Estimates, from a fitted model

For each compound: ML-estimated band gap energy [eV]; ML-estimated Vickers hardness [gigapascals]
TlH6C2SeBr3: 2.59 0.8
Ag2 Ba2 Os1 S5 (#12): 0.65 2.0
Fe1 K1 S3 Sr1: 1.25 1.6
Sb1.9As0.1Ir: 0.69 7.9
Ag1 S2: 1.63 1.4
Sc0.93Ta0.07N: 1.18 22
Mg0.24Zn2.76N2: 1.65 6.7
Ca2 Ni1 O6 S1: 4.23 5.5
Ti0.98Sb0.02O2: 3.22 8
O4 Te1: 2.91 5.5
Cd0.49Hg0.51Se: 0.70 0.63
Ca1 Dy1 O1 Sb1: 1.42 4.7
B4 Ba1 Co1 O8: 3.51 8
Ca3 Cl2 O4 Zn2 (#139): 4.12 3.5
Al6 Ba3 Mo1 Se20 Si3: 2.36 3.6
AlDySb2O8: 3.91 10